Estimates for ideal, clean interfaces

At the estimated r2SCAN+rVV10 level, trigonal MgCl2 (0001) with a hexagonal Mg (10-10) overlayer (remark: this method failed a lab check: work of separation) shows an interface separation energy of 0.2 J m-2.